Estimates for ideal, clean interfaces

[ML-predicted r2SCAN+rVV10] orthorhombic Pd3S (110) grown on hexagonal Pd2Ge (11-21): work per unit area to separate the interface into two free surfaces = 2.6 J/m^2
[ML-predicted r2SCAN+rVV10] fcc Ag (100) grown on cubic CdS (110) (remark: this method failed a lab check: work of separation): work per unit area to separate the interface into two free surfaces = 1 J/m^2
[ML-predicted r2SCAN+rVV10] cubic SrTl (100) grown on cubic CoCr2O4 (100) (remark: this method failed a lab check: work of separation): work per unit area to separate the interface into two free surfaces = 3.1 J/m^2
[ML-predicted r2SCAN+rVV10] hexagonal Co (0001) grown on cubic Li2Se (110) (remark: this method failed a lab check: work of separation): work per unit area to separate the interface into two free surfaces = 1.2 J/m^2
[ML-predicted r2SCAN+rVV10] cubic V3Ge (100) grown on CsCl-type NdCd (111): work per unit area to separate the interface into two free surfaces = 2.8 J/m^2
[ML-predicted r2SCAN+rVV10] orthorhombic MgGeN2 (010) grown on cubic LaP (100): work per unit area to separate the interface into two free surfaces = 0.9 J/m^2
[ML-predicted r2SCAN+rVV10] pyrite-type PdAs2 (111) grown on hexagonal C (0001): work per unit area to separate the interface into two free surfaces = 0.5 J/m^2
[ML-predicted r2SCAN+rVV10] rutile IrO2 (110) grown on trigonal MgBr2 (0001) (remark: this method failed a lab check: work of separation): work per unit area to separate the interface into two free surfaces = 0.3 J/m^2